Q: What does ML-r2SCAN with hybrid band edges give for Tm₀.₇La₀.₃O₁.₂₉N₀.₁₄ deposited on 4H-SiC (remark: a learned potential made the glass; this method failed a lab check; 4f levels left out)?
A: The conduction band discontinuity (Tm₀.₇La₀.₃O₁.₂₉N₀.₁₄ relative to 4H-SiC) is 0.1 eV.

Task: estimate the ML-r2SCAN+rVV10 result for orthorhombic Rb₂S₃(100) grown on orthorhombic WO₃(100) (remark: this method failed a lab check).
Answer: W_sep 0.5 J m⁻²

Q: What does ML-r2SCAN+rVV10 give for bilayer ScRbP₂S₆ (remark: this method failed a lab check)?
A: The work of separation W_sep is 0.22 J m⁻².

Q: What does ML-HSE06 with spin–orbit coupling give for the In₀.₃₁₂₅Al₀.₂₅Ga₀.₄₃₇₅As/In₀.₇₅Al₀.₂₅As₀.₅₆₂₅P₀.₄₃₇₅ heterojunction on In₀.₇₅Al₀.₂₅As(001) (remark: this method failed a lab check)?
A: The valence-band offset (In₀.₃₁₂₅Al₀.₂₅Ga₀.₄₃₇₅As minus In₀.₇₅Al₀.₂₅As₀.₅₆₂₅P₀.₄₃₇₅) is 0.3 eV.